Machine-learning estimates, not calculations

[ML-predicted r2SCAN+rVV10] I-42d AgInS2(101) on I41/amd ScPO4(100): work of separation = 0.39 J/m²
[ML-predicted r2SCAN+rVV10] Pt (111) (Fm3̄m)/LaNbO₄ (110) (C2/c) stack (remark: this method failed a lab check: work of separation): work of separation = 1.05 J/m²
[ML-predicted r2SCAN+rVV10] InTaO₄ (110) (P2/c)/Sr₃BiN (110) (Pm3̄m) stack: work of separation = 1.87 J/m²
[ML-predicted r2SCAN+rVV10] ScAl₃ (111) (Pm3̄m)/Ta₂Ni (110) (I4/mcm) stack: work of separation = 4.51 J/m²
[ML-predicted r2SCAN+rVV10] I4/mcm Ir3Si(001) on P6/mmm LaCu2(0001): work of separation = 3.84 J/m²
[ML-predicted r2SCAN+rVV10] CuCrO₂ (11̄02) (R3̄m)/TiCoSb (110) (F4̄3m) stack: work of separation = 1.44 J/m²
[ML-predicted r2SCAN+rVV10] Pd₁₃Te₃ (100) (Fd3̄m)/NbN (101̄0) (P6̄m2) stack: work of separation = 1.91 J/m²
[ML-predicted r2SCAN+rVV10] TaB (010) (Cmcm)/NbSi₂ (101̄0) (P6₂22) stack: work of separation = 4.67 J/m²
[ML-predicted r2SCAN+rVV10] Pd₄Se (001) (P4̄2₁c)/C (110) (Fd3̄m) stack (remark: this method failed a lab check: work of separation): work of separation = 3.57 J/m²
[ML-predicted r2SCAN+rVV10] Hf (0001)/Ta₂Si (101) (remark: this method has passed no lab check, and failed one on pairs that react): work of separation = 4.18 J/m²
[ML-predicted r2SCAN+rVV10] Cu₂SnTe₃ (121) (Imm2)/TbMg (110) (Pm3̄m) stack: work of separation = 1.84 J/m²
[ML-predicted r2SCAN+rVV10] CoGe₂ (110) (Cmce)/PrCd (111) (Pm3̄m) stack: work of separation = 2.88 J/m²
[ML-predicted r2SCAN+rVV10] SrGa₄ (112) (I4/mmm)/RuO₂ (110) (P4₂/mnm) stack: work of separation = 2.46 J/m²
[ML-predicted r2SCAN+rVV10] Ni (110) (Fm3̄m)/Hf₅Si₃ (101̄0) (P6₃/mcm) stack: work of separation = 4.3 J/m²
[ML-predicted r2SCAN+rVV10] Ni (111)/IrO₂ (100) (remark: this method has passed no lab check, and failed one on pairs that react): work of separation = 3.08 J/m²
[ML-predicted r2SCAN+rVV10] P4/nmm NdOBr(001) on F-43m ZnSe(110): work of separation = 0.21 J/m²
[ML-predicted r2SCAN+rVV10] Pnma NiGe(101) on Fm-3m Ir2P(111): work of separation = 3.3 J/m²
[ML-predicted r2SCAN+rVV10] ZrGe₂ (010) (Cmcm)/IrGe (001) (Pnma) stack: work of separation = 2.93 J/m²
[ML-predicted r2SCAN+rVV10] Fm-3m YP(100) on Pnma TiB(210): work of separation = 2.19 J/m²
[ML-predicted r2SCAN+rVV10] PtSn (101̄1) (P6₃/mmc)/TiRu (111) (Pm3̄m) stack: work of separation = 3.92 J/m²
[ML-predicted r2SCAN+rVV10] Fm-3m HfB12(111) on P-3c1 Mg4Nb2O9(0001) (remark: this method failed a lab check: work of separation): work of separation = 1.08 J/m²
[ML-predicted r2SCAN+rVV10] Na₃OCl (100) (Pm3̄m)/MgF₂ (110) (P4₂/mnm) stack: work of separation = 0.77 J/m²
[ML-predicted r2SCAN+rVV10] P63/mmc C(0001) on P213 CoSi(100): work of separation = 0.35 J/m²
[ML-predicted r2SCAN+rVV10] WSi₂ (001) (I4/mmm)/LiGa (111) (Fd3̄m) stack: work of separation = 1.9 J/m²